Machine-learned estimates follow: all values approximate what the named method would give, and none is a calculation or measurement. Some random noise has been added.

Density functional theory with ML-predicted HSE06 puts the neutral-interstitial binding energy for the defect in Si (Fd-3m) made by adding one vanadium atom in an interstitial position to a complex of one vacancy and four S on adjoining lattice sites at 0.4 eV.
In the ML-predicted HSE06 description of a single Pd atom replacing Ge directly beside an interstitial Na atom in germanium (remark: all defects neutral), the pairwise binding energy is about 1.8 eV.
Evaluating the binding energy (neutral pair relative to its separate neutral parts, positive if bound) for the S_i defect in the first coordination shell of the N interstitial in germanium with ML-predicted HSE06 gives 2.2 eV.
Density functional theory with ML-predicted HSE06 puts the pair binding strength (energy by which the neutral pair lies below its separate neutral constituents) for Be at a site normally held by Ge and the Cr_Ge substitutional defect side by side in germanium at 0.1 eV.
In this work, the neutral-state binding energy for the 1NN complex of one Mo atom in an interstitial position with the Hf_Si substitutional defect in Si (Fd-3m) at the ML-predicted HSE06 level is 1.75 eV.
For the pair binding strength (energy by which the neutral pair lies below its separate neutral constituents) of the 1NN complex of Co substituting for Ge with an extra S atom between lattice sites in germanium, ML-predicted HSE06 yields 0.7 eV.
For the pair binding energy (neutral charge states, negative if unbound) of Ge with Bi on a host lattice site sitting right next to one Zn atom in place of a host Ge atom, ML-predicted HSE06 yields 1.52 eV.
For a system consisting of substitutional S on the Ge site and one O atom in an interstitial position on neighbouring sites in germanium (remark: all defects neutral), the ML-predicted HSE06 defect-pair binding energy is about 1.3 eV.
We report the ML-predicted HSE06 total vacancy-dopant binding energy for a vacant site bordered by one In and three Ga in substitutional positions in Si (Fd-3m) (remark: all defects neutral) as about 5.7 eV.
[ML-predicted HSE06] The interstitial trapping energy (energy before capture minus energy after, neutral charge states throughout) for a single Ni interstitial bound to the dopant-decorated vacancy Al2V in Si is 2.5 eV.
Result for vanadium at an interstitial site paired with an interstitial Ag atom at nearest-neighbour distance in SiGe, ordered as zinc blende (the real alloy is random) (remark: all defects neutral), ML-predicted HSE06 level, binding energy: about 0.8 eV.
ML-predicted HSE06 trap binding energy (last interstitial only, all species neutral, positive if trapped) for an extra Ta atom between lattice sites bound to a vacancy decorated with two In on adjacent substitutional sites in Si: about 1.82 eV.
For reference, the ML-predicted HSE06 pair dissociation energy (energy needed to split the neutral pair into isolated neutral defects) for one Pt atom in an interstitial position as a nearest neighbour of Ti at an interstitial site in Ge is 1.2 eV.
According to ML-predicted HSE06, the defect-defect binding energy for the C_Si substitutional defect and Cr occupying one Ge site on neighbouring sites in SiGe (F-43m) (remark: all defects neutral) equals 0.74 eV.
In ML-predicted HSE06, the total vacancy-dopant binding energy associated with a single Mg2AsV defect in germanium (remark: all defects neutral) is 4.23 eV.
For a system consisting of the TeSn2V complex in Si, the ML-predicted HSE06 full dissociation energy (cost of separating the cluster into a vacancy and individual dopants, all neutral) is 4.1 eV.
Q: What is the ML-predicted HSE06 total neutral-cluster binding energy for a single AsZn3V defect in Ge? A: 4.52 eV.
